# Neural-network predictions for real and hypothetical materials

Within ML-HSE06+SOC, the InGaAs (18.75% In)/Si$_{0.25}$Ge$_{0.6875}$Sn$_{0.0625}$ interface (substrate: Si(001)) (remark: this method failed a lab check) is found to have a hole barrier from the first layer into the second of -0.39 eV. Within ML-r²SCAN+rVV10 with HSE06 band edges, the AlInAs$_{2}$ (100) (P-4m2) [zincblende (110)]/AgYTe$_{2}$ (001) (P-42$_{1}$m) heterojunction is found to have a valence offset (film less substrate) of -0.01 eV. Within ML-DD-RSH-CAM with spin-orbit coupling, ordered Zn$_{0.5}$Cd$_{0.5}$O in I-42d, #122 is found to have an estimated band gap of 2.32 eV. Within ML-r²SCAN+D3, amorphous Ge35Ga6Si7Se40Te12 (remark: a learned potential made the glass) is found to have an estimated gap without tail states of 1.45 eV. AgV$_{2}$LiBr$_{6}$ in P1, #1 was studied in ML-r²SCAN+U+rVV10, where its shear modulus equals 10.5 GPa. ReMoVS$_{6}$ in P6$_{3}$/m, #176 (temperature: 300) was studied in ML-r²SCAN+rVV10, where its mean lattice thermal conductivity with one isotope of each element at 300 K by the Boltzmann equation in r2SCAN equals 47 W/(m K). Within ML-r²SCAN+rVV10 with HSE06 band edges, the ZnPdF$_{6}$ (11-20) (R-3)/HfO$_{2}$ (110) (Pca2$_{1}$) heterojunction is found to have a valence offset (film less substrate) of -1.84 eV. LiVO3 in C2/c was studied in ML-r2SCAN, where its electronic permittivity by r2SCAN equals 3.50. Within ML-r2SCAN, the (113) surface of MnIrAl6 in P4/mmm is found to have a surface energy of 1.37 J/m². the Li$_{2}$ZrF$_{6}$ (10-10) (P-31m)/BaGeF$_{6}$ (01-12) (R-3m) heterojunction, lattice match 2 was studied in ML-r²SCAN+rVV10 with HSE06 band edges, where its valence offset (film less substrate) equals -0.43 eV. the TiNbSe$_{4}$ bilayer was studied in ML-r²SCAN+rVV10 (remark: this method failed a lab check), where its work of separation equals 0.356 J/m². Ag$_{2}$SrSe$_{2}$ in Pnma, #62 was studied in ML-r²SCAN+rVV10 (remark: without LO-TO splitting), where its highest zone-center phonon frequency equals 187 cm⁻¹. Within ML-r2SCAN, BeUKN$_{3}$O$_{12}$ in P4/nmm, #129 is found to have a static dielectric constant of 5.24. Within ML-r²SCAN+rVV10 with HSE06 band edges, YAlO$_{3}$ (001) with an Al$_{3}$Sc (111) overlayer is found to have an electron barrier of 2.96 eV. Within ML-HSE06, a ZrSi$_{2}$O$_{6}$(110) slab in C2/c, #15 (from the bulk band edges) is found to have an ionization potential of 8.20 eV. Within ML-HSE06, GaRuSc$_{2}$ in P4/mmm, #123 is found to have an estimated band gap of 0.00 eV. Within ML-r²SCAN with HSE06 band edges, a N atom occupying an O lattice site in Sc$_{2}$O$_{3}$ in Ia-3, #206 (in the growth that favours it most) (remark: further charges may be stable) is found to have a formation energy with Fermi level in mid gap of 1.72 eV. single-layer HfSe$_{2}$/TiS$_{2}$ was studied in ML-r²SCAN+rVV10, where its unrelaxed work of separation equals 0.24 J/m². a ScBO$_{3}$(11-20) slab in P6$_{3}$cm, #185 was studied in an ML model of the study of adsorption in HSE06 (starting from r²SCAN's structures), where its adsorption energy of F by HSE06 equals 1.52 eV. PtNaAsS$_{2}$ in Cmc2$_{1}$, #36 was studied in ML-r2SCAN (remark: without LO-TO splitting), where its highest zone-center phonon frequency equals 383 cm⁻¹. Within ML-HSE06 with spin-orbit coupling where it matters, averaged at 300 K, over all directions, HoGa$_{3}$N$_{4}$ in Cm, #8 is found to have a mean hole mass in HSE06 of 1.94 mₑ. Within ML-r²SCAN+rVV10 with HSE06 band edges, a Cl atom occupying a S lattice site in DyCsS$_{4}$ in P4/nbm, #125 (remark: further charges may be stable; 4f levels left out) is found to have a transition level above valence band (0/-1) of 0.51 eV. Within ML-r2SCAN, S at infinite dilution in Mn in Fm-3m, #225 is found to have a heat of solution from its element of -0.18 eV. Within ML-r²SCAN+rVV10, CaF$_{2}$ (110) (Fm-3m) covered by NdTe (100) (Fm-3m) (remark: this method failed a lab check) is found to have a work of separation of 0.50 J/m². Fm-3m LiBr(110) on C2/c MgGeO3(110) was studied in ML-r²SCAN+rVV10 (remark: this method failed a lab check), where its work of separation equals 0.61 J/m². a MoWC(001) slab in Pca2$_{1}$, #29 was studied in ML-PBEsol, where its work function equals 4.69 eV. Within ML-HSE06+SOC, the GaPSb (62.5% Sb)/AlAs interface (substrate: In$_{0.25}$Al$_{0.75}$As(001)) (remark: this method failed a lab check) is found to have an electron barrier from the first layer into the second of -0.28 eV. Within an ML model of a dielectric-dependent hybrid+SOC, the NaTa$_{0.25}$Sb$_{0.75}$O$_{3}$/LaAl$_{0.5}$Ga$_{0.5}$O$_{3}$ interface (substrate: SrTiO$_{3}$(001)) (remark: this method failed a lab check) is found to have an electron barrier from the first layer into the second of 1.98 eV. the InAlAs (87.5% In)/InAlAs (6.25% In) interface (substrate: InP(001)) was studied in ML-HSE06+SOC (remark: this method failed a lab check), where its electron barrier from the first layer into the second equals 0.67 eV. Within ML-r²SCAN+rVV10, non-crystalline Zn$_{21.5}$Sn$_{12.6}$Ge$_{6.5}$O$_{59.5}$ (remark: a learned potential made the glass) is found to have a Young's modulus of 103 GPa. non-crystalline La$_{39.7}$Zr$_{3.9}$O$_{34.4}$N$_{22}$ was studied in ML-r²SCAN+rVV10 (remark: a learned potential made the glass), where its density equals 6.02 g/cm³. SrSnO3/SrTiO3 on NaTaO3(001) was studied in an ML model of a dielectric-dependent hybrid+SOC (remark: this method failed a lab check), where its electron barrier from the first layer into the second equals -0.30 eV.